Learned estimates of DFT results (not simulated directly):

According to ML-r2SCAN, Ba3Au4Si4 in Immm has a real dielectric function ε1(633 nm) of -3.1.

At the ML-r2SCAN level, YMgAg in P-62m shows a real dielectric function ε1(633 nm) of -9.9.

According to ML-r2SCAN, Zn5SnGe in P4/mmm has a real dielectric function ε1(633 nm) of -17.8.

At the ML-r2SCAN level, Y2Fe2Bi in Cmm2 shows a real dielectric function ε1(633 nm) of 4.4.

According to ML-r2SCAN, Cr2ScFeCu2Ga2 in P-4m2 has a real dielectric function ε1(633 nm) of 2.2.

At the ML-r2SCAN level, NiRh2Zn in P4mm shows a real dielectric function ε1(633 nm) of -18.1.

According to ML-r2SCAN, Mn2AlFe4Hg in P42/mnm has a real dielectric function ε1(633 nm) of -4.0.

According to ML-r2SCAN, Be8Pt2Sn in C2/m has a real dielectric function ε1(633 nm) of 0.4.

At the ML-r2SCAN level, BeCuTe2Se4 in P-3 shows a real dielectric function ε1(633 nm) of 4.6.

According to ML-r2SCAN, Al4Zn4Si6GeAu8 in R-3 has a real dielectric function ε1(633 nm) of 2.0.

At the ML-r2SCAN level, TiNi2Al3 in P4/mmm shows a real dielectric function ε1(633 nm) of -2.0.

At the ML-r2SCAN level, Hf3Zr7Sc in Fdd2 shows a real dielectric function ε1(633 nm) of -2.1.

At the ML-r2SCAN level, SrMg12In3Ga2Pt3 in P3m1 shows a real dielectric function ε1(633 nm) of -7.7.

At the ML-r2SCAN level, ordered Zr0.2Ti0.8C in C2/m shows a real dielectric function ε1(633 nm) of 5.0.

According to ML-r2SCAN, Co2Si3 in P-4c2 has a real dielectric function ε1(633 nm) of 8.6.

At the ML-r2SCAN level, Ti6Si6B2MoAu2 in Amm2 shows a real dielectric function ε1(633 nm) of 5.4.

At the ML-r2SCAN level, Sc2Ru3Cu3 in Pmmm shows a real dielectric function ε1(633 nm) of -3.5.

According to ML-r2SCAN, EuCu4Al6 in P-6m2 has a real dielectric function ε1(633 nm) of -5.9.

At the ML-r2SCAN level, YZrGa4Al2 in P-6m2 shows a real dielectric function ε1(633 nm) of 1.2.

According to ML-r2SCAN, UHf4N6 in P3m1 has a real dielectric function ε1(633 nm) of -2.4.

According to ML-r2SCAN, Y2Co4AlTe3 in P-4m2 has a real dielectric function ε1(633 nm) of 4.0.

According to ML-r2SCAN+rVV10, NiTaSe4 in C2/m has a real dielectric function ε1(633 nm) of 3.3.

According to ML-r2SCAN, SrYZn17 in C2/m has a real dielectric function ε1(633 nm) of -6.7.

At the ML-r2SCAN level, Pd2VGa in P4/mmm shows a real dielectric function ε1(633 nm) of 2.9.